Estimates, from a fitted model

For each compound: ML-estimated highest optical phonon frequency [cm⁻¹]; ML-estimated formation enthalpy [eV/atom]; ML-estimated bulk modulus [GPa]; ML-estimated Debye temperature θ_D [kelvin]; ML-estimated volume per atom [Å³/atom]
Li2Ni(MoO4)2 | 920, -2.03, 82, 440, 11.35
GaTa3C | 660, -0.51, 217, 310, 14.67
CoHSe2 | 1200, -0.30, 53, 270, 15.72
Cd2LiSe4 | 320, -0.65, 36.9, 190, 24.9
ReI4N | 760, 0.00, 14.3, 110, 34.0
Pb39Ca7 | 130, -0.24, 38.6, 120, 30.0
Li2NiTe2O8 | 800, -1.55, 106, 490, 10.60
iron(II) hydride (FeH2) | 1600, 0.00, 117, 640, 6.18
CaIr0.61Rh0.39O3 | 680, -1.97, 174, 410, 11.29
Ge2PdO4 | 830, -1.62, 106, 390, 12.65
PtCsC2 (P42/mmc) | 2100, 0.02, 40.1, 180, 26.0
ZnSe0.6O0.4 (F-43m) | 450, -1.18, 88, 300, 17.77
Rb2TeC2 | 1500, -0.28, 20.5, 160, 30.0
TeInBr7 (P-1) | 230, -0.64, 11.5, 120, 34.2
Li2HMnGe6O6 | 1200, -1.33, 50, 330, 14.99
TlCrTe2 | 200, -0.38, 36.9, 160, 27.6
Cr3H16C4Se4N4 | 2700, -0.24, 18.2, 270, 11.55
La3WCl3S6 | 450, -1.99, 55, 250, 23.5
Ge0.78Sn0.22 (Fd-3m) | 280, 0.01, 68, 310, 25.0
Ca3As2P4 | 420, -0.86, 49.7, 360, 21.5
Tl2CdGeS4 | 390, -0.52, 27.7, 170, 25.2
VYbTa2O9 | 990, -3.13, 127, 390, 12.93
MnNa2F6 | 640, -2.80, 29.2, 310, 13.13
In2HgO4 | 620, -1.51, 155, 300, 13.67